- La4ZnNi3O12 (R-3): ML-r2SCAN largest atomic moment 1.08 μB
- AgRa3F7 (P-1): ML-r²SCAN shifted to the HSE06 gap onset of direct absorption at 10 per μm 7.17 eV
- Br₆CrRb₃ (P2₁/c): ML-r²SCAN+U+rVV10 distance to the next conduction band of its spin 0.00 eV
- Ge₂N₂O₂Sr (P1̄): ML-r2SCAN vibrational free energy (298 K) 44 meV/atom